Machine-learning estimates, not calculations

Compound; Space group; Case; Functional; E_b (neutral pair from neutral constituents, positive if bound) [eV]
InGaZnO4 (indium gallium zinc oxide); P2/m; (Sc_Ga–W_In) defect complex, chemically ordered alloy; ML-predicted HSE06; 0.08